Approximate values from a learned model (not first-principles results).

With ML-r²SCAN, we obtain for FeTaMg8B20 [Pm] a ρ × λ (best axis) of 19.4 ×10⁻¹⁶ Ω m².

With ML-r²SCAN, we obtain for Sc3Ge [Cmcm] a cell volume per atom of 21.9 Å3/atom.

With ML-r²SCAN, we obtain for In4CdAs4Se [P1] (temp. 300 K) a lattice heat diffusivity of 6.1 mm²/s.

With ML-r²SCAN+rVV10, we obtain for Ba3HfTeSeS3 [P-1] a maximum phonon frequency of 374 cm-1.

With ML-r²SCAN, we obtain for GaHo3O6 [R-3] (temp. 300 K) a median free path of the heat carriers of 95 nm.

Calculations on Mo2V2Nb [I-4m2] with ML-r²SCAN yield a total magnetic moment per atom of 0.001 μ_B/atom.

Calculations on C7CaI12 [R-3] with ML-r²SCAN+rVV10 yield a hole DOS effective mass of 6.7 m_0.

With ML-r²SCAN, we obtain for MnAl4Sb3 [Pmm2] a transverse sound velocity of 2.57 km s⁻¹.